Task: estimate the ML-r2SCAN+rVV10 result for the MgPa2O6 (010) surface (Pbcn).
Answer: surface energy 1.28 J m-2

Task: estimate the ML-r2SCAN+U result for Mg7VO8 (P4/mmm).
Answer: average electron effective mass 0.37 m0

Task: estimate the ML-r2SCAN+rVV10 with HSE06 band edges result for the TiO2(112) [I4_1/amd]/rhombohedral RbIO3(11-20) heterojunction.
Answer: hole barrier from TiO2 into RbIO3 -0.35 eV

Task: estimate the ML-r²SCAN result for Li2TaNpN4 (P-42m).
Answer: hole effective mass mh* 4.3 m0